Estimates for ideal, clean interfaces

Crystal	Functional	Work of separation [J/m2]
δ-NbN (100)/NbPd3 (001) interface	ML-predicted r²SCAN+rVV10	3
ZrPtGe (001)/PdSi (101) interface	ML-predicted r²SCAN+rVV10	3
Pd4S (001)/AlB2-type YSi2 (10-11) interface	ML-predicted r²SCAN+rVV10	3.7
HoMg (110)/RhSi (110) interface	ML-predicted r²SCAN+rVV10	3.1